Learned estimates of DFT results (not simulated directly):

| formula | space group | functional | hole mass [m_e] |
|---|---|---|---|
| SbBSeS3 | P21/c | ML-r²SCAN+rVV10 | 1.41 |